## amorphous SiO$_{2}$/HfO$_{2}$ gate stack with 75% Ti–25% Mg oxide dipole layer
ML-r2SCAN meta-GGA results
remark: a learned potential made the glass; this method failed a lab check; the HfO2 is largely crystalline
threshold voltage shift: -0.13 V

## amorphous SiO$_{2}$/HfO$_{2}$ interface with 3.6×10¹⁴ molybdenum atoms per cm² added as an oxide layer
ML-r2SCAN meta-GGA results
remark: a learned potential made the glass; this method failed a lab check; the HfO2 is largely crystalline
threshold voltage shift: -0.25 V